Estimates, from a fitted model

ML-estimated Debye temperature [K]:
Mn$_{2.66}$Be$_{4.96}$Mg$_{0.04}$P$_2$ is 680
TaPdSi is 340
Au0.44Pd0.56Te2 (P-3m1) is 190
Fe0.9Co0.1 (I4/mmm) is 440
LuVB₄ is 780
NdGa4Au (F-43m) is 270
Y$_{0.1}$B$_2$Mo$_{0.9}$ is 770
TeB$_2$Ir$_2$ is 240
Ga$_3$Al is 290
CeGa is 230
Zn$_{0.9}$Au$_{0.1}$ is 270
Ni$_2$As$_2$Ru is 320
Mn$_2$O$_{0.58}$Ge$_{0.42}$ is 390
Ta$_{0.42}$V$_{0.58}$ (Im$\bar{3}$m, #229) is 280
LiAlIn is 300
CaCrFeAs$_2$ is 260